Estimated by a model fitted to DFT

AlNbO<sub>4</sub>(001) (C2/m) on top of PbF<sub>2</sub>(111) (Fm-3m) by ML-r2SCAN+rVV10 → work of separation 0.8 J/m²
Pmmn Ag3Sn(021) on P-6m2 LiPd(10-11) by ML-r2SCAN+rVV10 → work of separation 2.1 J/m²
I4/mmm TiAl3(101) on R-3c Al2O3(01-12) by ML-r2SCAN+rVV10 (remark: this method failed a lab check: work of separation) → work of separation 1.6 J/m²
NiAl(110) on CaO(001) (rock salt structure) by ML-r2SCAN+rVV10 (remark: this method failed a lab check: a work of adhesion's change between two substrates) → work of separation 1 J/m²
TmTl(110) (Pm-3m) on top of MgTe<sub>2</sub>O<sub>5</sub>(001) (Pbcn) by ML-r2SCAN+rVV10 (remark: this method failed a lab check: work of separation) → work of separation 2.3 J/m²
TiGe<sub>2</sub>(001) (Fddd) on top of GaSb(110) (F-43m) by ML-r2SCAN+rVV10 (remark: this method failed a lab check: work of separation) → work of separation 1.1 J/m²
TiSi(001) (Pnma) on top of Ti<sub>5</sub>Si<sub>3</sub>(0001) (P6<sub>3</sub>/mcm) by ML-r2SCAN+rVV10 → work of separation 3.5 J/m²
YFeO<sub>3</sub>(001) (Pnma) on top of ZnS(110) (F-43m) by ML-r2SCAN+rVV10 → work of separation 1.3 J/m²